{"compound": "CoY2Ti", "space_group": "P4/mmm", "method": "ML-r²SCAN", "longitudinal wave velocity [km/s]": 4.6}
{"compound": "Ba4Fe2Co9NiRh4", "space_group": "P312", "method": "ML-r²SCAN", "longitudinal wave velocity [km/s]": 3.8}
{"compound": "IPbSe₂Sr", "space_group": "P4/nmm, no. 129", "method": "ML-r²SCAN", "longitudinal wave velocity [km/s]": 2.9}
{"compound": "ordered Ta₀.₅Nb₀.₅Al", "space_group": "Pmc2₁, no. 26", "method": "ML-r²SCAN", "longitudinal wave velocity [km/s]": 5.9}
{"compound": "AgCrO", "space_group": "C2/m, no. 12", "method": "ML-r2SCAN+rVV10", "longitudinal wave velocity [km/s]": 5.0}
{"compound": "HoInIr₂", "space_group": "Fm3̄m, no. 225", "method": "ML-r²SCAN", "longitudinal wave velocity [km/s]": 4.2}
{"compound": "CoF₄Ge₁₂H₁₀O₆Si₂", "space_group": "P1̄, no. 2", "method": "ML-r2SCAN+rVV10", "longitudinal wave velocity [km/s]": 2.8}
{"compound": "Ca2V9SnMo3S25", "space_group": "R-3m", "method": "ML-r2SCAN+rVV10", "longitudinal wave velocity [km/s]": 5.0}
{"compound": "Mo₃Na₂O₁₀", "space_group": "C2/c, no. 15", "method": "ML-r²SCAN", "longitudinal wave velocity [km/s]": 3.8}
{"compound": "CaZn₉Zr₂", "space_group": "R3̄m, no. 166", "method": "ML-r²SCAN", "longitudinal wave velocity [km/s]": 5.0}
{"compound": "Ta2Cr3Si", "space_group": "R-3m", "method": "ML-r²SCAN", "longitudinal wave velocity [km/s]": 6.4}
{"compound": "In3SiTc3NiAu4", "space_group": "P4mm", "method": "ML-r²SCAN", "longitudinal wave velocity [km/s]": 4.1}